orthorhombic BaMgF4(010) with an orthorhombic La3TaO7(001) overlayer, coincidence cell 2 by ML-r2SCAN+rVV10 (remark: this method failed a lab check) => interface separation energy 0.90 J m-2
cubic Ba2MgWO6(110) with a tetragonal CuGaS2(101) overlayer by ML-r2SCAN+rVV10 (remark: this method failed a lab check) => interface separation energy 0.84 J m-2
hexagonal Sc2O2S(0001) with an orthorhombic perovskite NaMgF3(010) overlayer by ML-r2SCAN+rVV10 (remark: this method failed a lab check) => interface separation energy 0.92 J m-2
orthorhombic Sr2Ge(001) with a C54 RuAl2(111) overlayer by ML-r2SCAN+rVV10 (remark: this method failed a lab check) => interface separation energy 1.66 J m-2
tetragonal CoPt(101) with an orthorhombic MgSiN2(120) overlayer by ML-r2SCAN+rVV10 (remark: this method failed a lab check) => interface separation energy 2.70 J m-2
C2/c NdNbO4(22-1) on Fm-3m AgBr(111) by ML-r2SCAN+rVV10 (remark: this method failed a lab check) => interface separation energy 0.83 J m-2
cubic Si(100) with a rutile-type RuO2(100) overlayer, coincidence cell 4 by ML-r2SCAN+rVV10 (remark: this method failed a lab check) => interface separation energy 3.48 J m-2
monoclinic TaAs2(10-1) with a tetragonal AgIn5Se8(001) overlayer, coincidence cell 4 by ML-r2SCAN+rVV10 (remark: this method failed a lab check) => interface separation energy 0.43 J m-2
monoclinic HfSe3(001) with a cubic YP(100) overlayer by ML-r2SCAN+rVV10 (remark: this method failed a lab check) => interface separation energy 0.53 J m-2
cubic ZnS(110) with a body-centered cubic Nb(100) overlayer, coincidence cell 2 by ML-r2SCAN+rVV10 (remark: this method failed a lab check) => interface separation energy 2.36 J m-2
cubic BP(111)B with a body-centered cubic Na(110) overlayer by ML-r2SCAN+rVV10 (remark: this method failed a lab check) => interface separation energy 1.60 J m-2
I-42m Cu2WS4(001) on I41/a CaWO4(001) by ML-r2SCAN+rVV10 (remark: this method failed a lab check) => interface separation energy 0.35 J m-2
hexagonal InN(10-10) with a Cu3Au-type NbIr3(110) overlayer by ML-r2SCAN+rVV10 (remark: this method failed a lab check) => interface separation energy 3.16 J m-2
monoclinic MgV2O6(001) with an orthorhombic AlInN2(010) [wurtzite (10-10)] overlayer by ML-r2SCAN+rVV10 (remark: this method failed a lab check) => interface separation energy 1.21 J m-2
tetragonal WSi2(001) with a hexagonal Nb2GaC(0001) overlayer by ML-r2SCAN+rVV10 (remark: this method failed a lab check) => interface separation energy 4.94 J m-2
Immm Na2PtO2(001) on P-3m1 Ho2O2Se(0001) by ML-r2SCAN+rVV10 (remark: this method failed a lab check) => interface separation energy 0.79 J m-2
Pm-3m ScAl3(100) on Fm-3m Cu(111), fit 3 by ML-r2SCAN+rVV10 (remark: this method failed a lab check) => interface separation energy 3.07 J m-2
P213 ZrOS(100) on I-42d CuInS2(101) by ML-r2SCAN+rVV10 (remark: this method failed a lab check) => interface separation energy 1.27 J m-2
trigonal SrMg2Bi2(0001) with a cubic Ir(111) overlayer by ML-r2SCAN+rVV10 (remark: this method failed a lab check) => interface separation energy 2.15 J m-2
Pm-3m SmRh(100) on P-4m2 AlGaAs2(100) [zincblende (110)] by ML-r2SCAN+rVV10 (remark: this method failed a lab check) => interface separation energy 2.73 J m-2
P212121 KAs(001) on P3121 B2O3(01-11) by ML-r2SCAN+rVV10 (remark: this method failed a lab check) => interface separation energy 0.27 J m-2
cubic HfRu(110) with an orthorhombic Pd3Te2(010) overlayer by ML-r2SCAN+rVV10 (remark: this method failed a lab check) => interface separation energy 3.11 J m-2
tetragonal Zr3GeO8(101) with a cubic CdTe(110) overlayer by ML-r2SCAN+rVV10 (remark: this method failed a lab check) => interface separation energy 0.62 J m-2
P-3m1 MgCl2(0001) on P63mc AlN(11-20) by ML-r2SCAN+rVV10 (remark: this method failed a lab check) => interface separation energy 0.27 J m-2